All results below come from a machine-learned surrogate that estimates what the named method would give; none is a calculation or measurement. Some random noise has been added.

Question: For Ir(001) in contact with baddeleyite-type ZrO2(-111) across an interface containing O at an areal density of 11.3 nm^-2 (remark: not checked against measurements), what is the impurity-modified work of separation in ML-predicted r²SCAN? Answer: 0.6 J m⁻².
ML-predicted HSE06 predicts the association energy (energy cost of separating the pair) for neutral pair from neutral constituents for the carbon–carbon complex (C_i–C_O) in rocksalt magnesia to be 5.11 eV.
In the ML-predicted r²SCAN description of Ta(110) bonded to β-gallia-type Al2O3(100) with B at 2/3 monolayer coverage in between (remark: not checked against measurements), the interfacial work of separation (both surfaces relaxed, impurity retained by the one that binds it more strongly) is 0.6 J m⁻².
The ML-predicted HSE06 number for the binding energy (positive if they attract) (between neutral defects) of a pair made of Hf on a lattice site and Li at an interstitial site in diamond-cubic germanium (#227) is 1.2 eV.
The ML-predicted HSE06 result for the pairing energy (positive means attraction) for neutral defects of a B atom occupying an Al lattice site next to a Sn atom occupying an Al lattice site in wurtzite AlN is 1.08 eV.
In the case of Ge occupying one Si site at the boundary between Si(100) and a film of YSb (rock salt) (remark: an idealized interface), the interfacial segregation energy from ML-predicted r²SCAN is -0.08 eV.
Our ML-predicted r²SCAN estimate of the segregation energy per atom (most stable interface position minus a position inside the semiconductor) for ScNi2Ga on Si(111) with one H atom in an interstitial position at the interface (remark: an idealized interface) is -1.74 eV.
In the case of interstitial chlorine paired with a lanthanum substitutional on zinc in wurtzite ZnO (P63mc, hexagonal), the E_b (energy released on pairing) for neutral defects from ML-predicted HSE06 is 2.8 eV.
Method: ML-predicted r²SCAN; property: best-site segregation energy; structure: the ZrGe/Ge(100) interface with B occupying one Ge site (remark: an idealized interface); value: -0.94 eV.
The ML-predicted HSE06 data give the interstitial binding energy (relative to the existing neutral cluster and a distant neutral interstitial, positive if bound) for the dopant-decorated vacancy N2V in diamond cubic Si (Fd-3m) after capturing one Nb atom in an interstitial position as about 2.9 eV.
The binding energy (positive if they attract) (between neutral defects) for the La_Ge–F_Si complex in zinc-blende Si0.5Ge0.5 (ordered alloy phase), according to ML-predicted HSE06, is about 3.7 eV.
Going by ML-predicted HSE06, the binding energy E$_b$ (neutral defects, positive if bound) for the ($\mathrm{Nb_{Y}}$–$\mathrm{Sb_{O}}$) defect complex in cubic yttrium oxide should be about 4.0 eV.
The value we adopt for the ML-predicted HSE06 binding energy of the complex (neutral defects, energy released on pairing) of a Be-on-W substitution neighboring a H-on-Se substitution (BeW–HSe) in 2H-tungsten(IV) selenide (P63/mmc) is 0.92 eV.
The ML-predicted HSE06 result for the pair binding energy (positive if bound) for neutral pair from neutral constituents of the Bi–Sc complex (Bi(Si)–Sc(i)) in zircon-type HfSiO4 is 3.7 eV.
